Surrogate-model predictions

Within ML-estimated r2SCAN+rVV10, a film of CuAu(110) on WSi₂(110) is found to have a work of interfacial separation of 3.03 J m-2.
Within ML-estimated r2SCAN+rVV10, Pnnm CuSe2(010) on R-3m KSmS2(10-14) (remark: this method failed a lab check: work of separation) is found to have a work of interfacial separation of 0.4 J m-2.
I41/amd ScVO4(101) on Cmc21 Si2N2O(110) was studied in ML-estimated r2SCAN+rVV10, where its work of interfacial separation equals 1.63 J m-2.
a film of Ni₃N(0001) on YRh₂(111) was studied in ML-estimated r2SCAN+rVV10, where its work of interfacial separation equals 3.87 J m-2.
Within ML-estimated r2SCAN+rVV10, a film of bcc W(110) on RbGeI₃(110) (remark: this method failed a lab check: work of separation) is found to have a work of interfacial separation of 1.45 J m-2.
a film of RbCl(100) on PbF₄(001) was studied in ML-estimated r2SCAN+rVV10, where its work of interfacial separation equals 0.32 J m-2.
a film of Al(110) on Si(110) was studied in ML-estimated r2SCAN+rVV10 (remark: this method failed a lab check: work of separation), where its work of interfacial separation equals 1.99 J m-2.
a film of PtIn₂(111) on ZrSe₂(0001) was studied in ML-estimated r2SCAN+rVV10 (remark: this method failed a lab check: work of separation), where its work of interfacial separation equals 0.59 J m-2.
Within ML-estimated r2SCAN+rVV10, a film of trigonal La₂O₃(0001) on RbHoS₂(0001) is found to have a work of interfacial separation of 0.19 J m-2.
Within ML-estimated r2SCAN+rVV10, a film of LuS(100) on MgO(100) (remark: this method failed a lab check: work of separation) is found to have a work of interfacial separation of 0.45 J m-2.
Within ML-estimated r2SCAN+rVV10, a film of La₂GeI₂(0001) on BeO(10-10) is found to have a work of interfacial separation of 0.28 J m-2.
Within ML-estimated r2SCAN+rVV10, R-3m NaYS2(0001) on R-3 CrGeTe3(0001) is found to have a work of interfacial separation of 0.34 J m-2.
Within ML-estimated r2SCAN+rVV10, a film of Ti₃AlC(111) on TmMg(110) is found to have a work of interfacial separation of 3.17 J m-2.
Within ML-estimated r2SCAN+rVV10, a film of ThTe(110) on CsPbCl₃(100) (remark: this method failed a lab check: work of separation) is found to have a work of interfacial separation of 0.97 J m-2.
Ga(010) deposited on rutile-structured SiO₂(100) was studied in ML-estimated r2SCAN+rVV10 (remark: this method failed a lab check: a work of adhesion's change between two substrates), where its work of separation (WoS) equals 0.24 J m-2.
a film of La₂BiO₂(101) on As₂Te₃(001) was studied in ML-estimated r2SCAN+rVV10 (remark: this method failed a lab check: work of separation), where its work of interfacial separation equals 1.18 J m-2.